Predictions of a model fitted to DFT for materials that may not exist

orthorhombic Bi₃AlO₆ (space group No. 36)
functional: ML-HSE06 with spin-orbit coupling where it matters
electron effective mass m*: 0.89 mₑ

NaKPb2As2 (space group P3m1)
functional: ML-r2SCAN+rVV10
electron effective mass m*: 0.273 mₑ

triclinic KLiSeO₃·2H₂O (space group No. 1)
functional: ML-r2SCAN
electron effective mass m*: 1.69 mₑ

triclinic SrAsF₅ (space group No. 2)
functional: ML-r2SCAN
electron effective mass m*: 1.80 mₑ

orthorhombic Be₂Ga₅As₅Se₂ (space group No. 44)
functional: ML-r2SCAN, without spin-orbit coupling, over all directions
electron effective mass m*: 0.160 mₑ

monoclinic Si₃Ru₂O₁₄ (space group No. 5)
functional: ML-r2SCAN+rVV10
electron effective mass m*: 17.4 mₑ

tetragonal Li₂GaAlTe₄ (space group No. 82)
functional: ML-r2SCAN
electron effective mass m*: 0.56 mₑ

triclinic Mg₃₁Ti₈SnN₃₂ (space group No. 1)
functional: ML-r2SCAN
electron effective mass m*: 2.46 mₑ